Machine-learning estimates, not calculations

1. triclinic Bi₄O₇(010) with an orthorhombic Pt₃Ge₂(100) overlayer: ML-predicted r²SCAN+rVV10 (remark: this method failed a lab check: work of separation) work of separation 1.1 J/m²